These calculated values have been blurred a little, so none is exact

approximate hybrid DFT (HSE06) predicts that tantalum replacing hafnium adjacent to yttrium replacing hafnium (TaHf–YHf) in monoclinic HfO2 [#14] has a pair binding energy for (Ta_{Hf}-Y_{Hf})^0 formed from Ta_{Hf}^+ + Y_{Hf}^- (> 0 is attractive) of 0.56 eV.
approximate hybrid DFT (HSE06) gives phosphorus replacing germanium adjacent to phosphorus replacing silicon (PGe–PSi) in zinc blende Si0.5Ge0.5 (ordered alloy structure) (remark: P_Ge–P_Si(+2) can rearrange into a lower defect; P_Ge–P_Si can rearrange into a lower defect; P_Si(+1) can rearrange into a lower defect) a pair binding energy for (P_{Ge}-P_{Si})^2+ formed from P_{Ge}^+ + P_{Si}^+ (> 0 is attractive) of -0.86 eV.
approximate hybrid DFT (HSE06) gives Al on Ga's site next to O on N's site in wurtzite GaN [P63mc] a pair binding energy for neutral pair from neutral constituents (> 0 is attractive) of 0.55 eV.
approximate hybrid DFT (HSE06) gives a platinum-vacancy complex (PtSi–VSi) in diamond cubic Si [#227] a pair binding energy for (Pt_{Si}-V_{Si})^2- formed from Pt_{Si}^- + V_{Si}^- (> 0 is attractive) of 4.11 eV.
approximate hybrid DFT (HSE06) gives F on O's site next to a vacancy of O in monoclinic ZrO2 [P21/c] a pair binding energy for Fermi level at the host's own trapped hole's level (> 0 is attractive) of -0.4 eV.
approximate hybrid DFT (HSE06) predicts that silicon replacing indium adjacent to tungsten replacing indium (SiIn–WIn) in c-In2O3 has a pair binding energy for neutral pair from neutral constituents (> 0 is attractive) of 0.34 eV.
approximate hybrid DFT (HSE06) predicts that phosphorus at a substitutional site adjacent to tin at a substitutional site (PC–SnC) in diamond (C) has a pair binding energy for (P_{C}-Sn_{C})^+ formed from P_{C}^+ + Sn_{C}^0 (> 0 is attractive) of -2.29 eV.
approximate hybrid DFT (HSE06) predicts that hafnium replacing yttrium adjacent to interstitial oxygen (Hf_{Y}–O_{i}) in cubic O3Y2 has a pair binding energy for (Hf_{Y}-O_{i})^- formed from Hf_{Y}^+ + O_{i}^2- (> 0 is attractive) of 0.7 eV.
approximate hybrid DFT (HSE06) gives interstitial fluorine adjacent to interstitial fluorine (F_{i}–F_{i}) in fluorite CaF2 a pair binding energy for neutral pair from neutral constituents (> 0 is attractive) of -0.01 eV.
approximate hybrid DFT (HSE06) predicts that magnesium replacing gallium adjacent to sulfur replacing oxygen (MgGa–SO) in monoclinic Ga2O3 has a pair binding energy for neutral pair from neutral constituents (> 0 is attractive) of 0.99 eV.
approximate hybrid DFT (HSE06) predicts that sodium replacing zinc adjacent to an interstitial hydrogen atom (Na_{Zn}–H_{i}) in zinc blende SZn [#216] has a pair binding energy for neutral pair from neutral constituents (> 0 is attractive) of 3.6 eV.
approximate hybrid DFT (HSE06) predicts that carbon replacing nitrogen adjacent to a boron vacancy (CN–VB) in h-BN [#194] (remark: C_N–v_B(-3) may not be converged; C_N–v_B can rearrange into a lower defect; v_B can rearrange into a lower defect) has a pair binding energy for (C_{N}-V_{B})^3- formed from C_{N}^- + V_{B}^2- (> 0 is attractive) of -0.57 eV.